Surrogate-model predictions

Task: estimate the ML-estimated HSE06 result for the 1NN complex of one F atom in place of a host C atom with one Zn atom in place of a host Si atom in 4H-SiC in P63mc.
Answer: Fermi-level-dependent binding energy at mid-gap 3.24 eV

Task: estimate the surrogate HSE06 result for Fe on Hf's site next to Zr on Hf's site in polar orthorhombic HfO2.
Answer: binding energy (attraction positive) for Fe_Hf(-1) + Zr_Hf(0) → Fe_Hf–Zr_Hf(-1) 0.02 eV